- silver bismuth sulfide (AgBiS2) (C2/c): ML-DFT (r2SCAN) (remark: without LO-TO splitting) highest zone-center phonon frequency 283 cm-1
- Co14Ni7Te31Se (Fd-3m): ML-DFT (r2SCAN) (remark: without LO-TO splitting) highest zone-center phonon frequency 255 cm-1
- SrC2O2N2 (R3c): ML-DFT (r2SCAN) (remark: without LO-TO splitting) highest zone-center phonon frequency 1581 cm-1
- SnSeS (C2/m): ML-r2SCAN+rVV10 (remark: without LO-TO splitting) highest zone-center phonon frequency 307 cm-1
- BeHgSi2As4 (I-4): ML-DFT (r2SCAN) (remark: without LO-TO splitting) highest zone-center phonon frequency 478 cm-1
- BaPdTeO6 (P-1): ML-r2SCAN+U (remark: without LO-TO splitting) highest zone-center phonon frequency 683 cm-1
- strontium yttrium selenide Sr2Y2Se5 (Cmcm): ML-r2SCAN+rVV10 (remark: without LO-TO splitting) highest zone-center phonon frequency 225 cm-1
- NaLaP2S6 (P-1): ML-DFT (r2SCAN) (remark: without LO-TO splitting) highest zone-center phonon frequency 614 cm-1
- KC3O5N4H (P-1): ML-DFT (r2SCAN) (remark: without LO-TO splitting) highest zone-center phonon frequency 3113 cm-1
- mercury cadmium sulfide HgCdS2 (R3m): ML-HSE06+D3 (remark: without LO-TO splitting) highest zone-center phonon frequency 292 cm-1
- Na2SrCa(PO4)2 (C2/c): ML-DFT (r2SCAN) (remark: without LO-TO splitting) highest zone-center phonon frequency 1120 cm-1
- Tl6SeBr4 (P4/mnc): ML-r2SCAN+rVV10 (remark: without LO-TO splitting) highest zone-center phonon frequency 137 cm-1
- Na2SiHg3S6 (Pbca): ML-DFT (r2SCAN) (remark: without LO-TO splitting) highest zone-center phonon frequency 533 cm-1
- potassium indium sulfide KIn3S5 (P2/m): ML-hybrid DFT (HSE06) (remark: without LO-TO splitting) highest zone-center phonon frequency 353 cm-1
- sodium calcium arsenide NaCaAs (P63/mmc): ML-DFT (r2SCAN) (remark: without LO-TO splitting) highest zone-center phonon frequency 241 cm-1
- lanthanum silver oxide La3AgO5 (C2/m): ML-DFT (r2SCAN) (remark: without LO-TO splitting) highest zone-center phonon frequency 576 cm-1
- K3Sc(VO4)2 (P21/m): ML-DFT (r2SCAN) (remark: without LO-TO splitting) highest zone-center phonon frequency 955 cm-1
- scandium titanium oxide Sc2Ti7O6 (C2/m): ML-DFT (r2SCAN) (remark: without LO-TO splitting) highest zone-center phonon frequency 584 cm-1
- LiInBi2Te3S2 (P1): ML-r2SCAN+rVV10 (remark: without LO-TO splitting) highest zone-center phonon frequency 360 cm-1
- LaAs3O9 (C2/c): ML-DFT (r2SCAN) (remark: without LO-TO splitting) highest zone-center phonon frequency 981 cm-1
- RbBaPO4 (Pnma): ML-DFT (r2SCAN) (remark: without LO-TO splitting) highest zone-center phonon frequency 1062 cm-1
- samarium gadolinium rhodium oxide Sm2GdRh3O9 (P1): ML-DFT (r2SCAN) (remark: without LO-TO splitting) highest zone-center phonon frequency 631 cm-1
- ZnSc2GeO6 (Cmcm): ML-r2SCANh (remark: without LO-TO splitting) highest zone-center phonon frequency 817 cm-1
- BaMnMoCO6 (Cmcm): ML-DFT (r2SCAN) (remark: without LO-TO splitting) highest zone-center phonon frequency 1408 cm-1